- As2O3 (space group Cmcm, orthorhombic), As vacancy (VAs): ML-HSE06 hybrid DFT (remark: further charges may be stable) (0/−) CTL below the CBM 3.1 eV
- La2SiO5 (space group C2/c, monoclinic), Cl at the O position (ClO): ML-r2SCAN with HSE06 band edges (remark: further charges may be stable) (0/−) CTL below the CBM 0.6 eV
- CuAlGeS4 (space group I-4, tetragonal), As at the S position (AsS): ML-r2SCAN with HSE06 band edges (remark: further charges may be stable) (0/−) CTL below the CBM 1.4 eV
- ordered Rb0.5Li1.5Se (space group C2/m, monoclinic), Se-on-Rb antisite (SeRb): ML-r2SCAN+rVV10 with HSE06 band edges (remark: further charges may be stable) (0/−) CTL below the CBM 2.2 eV